Estimates, from a fitted model

For each compound: ML-estimated band gap [eV]; ML-estimated atomic volume [Å³]; ML-estimated heat of formation [eV/atom]; ML-estimated room-temperature thermal conductivity [W/(m K)]; ML-estimated melting point [K]
CdHg6Se7 | 0.56, 28.1, -0.29, 0.75, 1027
Cu2Nb4O11 | 1.90, 11.86, -2.4, 2.28, 1534
Ge0.2InP0.8 | 1.10, 25.6, -0.28, 7.4, 1096
Cu0.5GePb1.75Se0.24S3.76 | 1.55, 23.6, -0.50, 0.54, 1031
Pb0.92Mg0.08S (space group Fm-3m) | 0.66, 25.8, -0.57, 1.29, 1289
ZnO0.97F0.03 | 3.33, 12.12, -1.8, 24.5, 2075
Li6In8Ge3PbS22 | 3.05, 22.9, -0.9, 1.54, 1107
SrMgSnS4 (space group Ama2) | 2.77, 25.1, -1.4, 1.18, 1350
Cd0.75In2.1Ag0.2Te3.8S0.2 | 0.95, 34.0, -0.43, 0.84, 1011
Tl2Br6Ru | 1.37, 30.0, -0.70, 0.53, 658
Zn0.01Ga0.98P0.99Se0.02 | 2.26, 20.4, -0.52, 40.0, 1612
Rb2La2Ga2TeS8 | 2.74, 27.4, -1.6, 0.81, 1273
CdSn0.85Hf0.15As2 | 0.43, 27.1, -0.21, 2.16, 996
Dy(InSe2)3 | 1.08, 26.0, -1.0, 0.70, 1265
Ag2Sb4Te3P4Se12 | 1.35, 26.7, -0.16, 0.83, 745
Li2SrTe2Mo6O24 (space group P-1) | 3.09, 13.67, -2.0, 1.42, 1000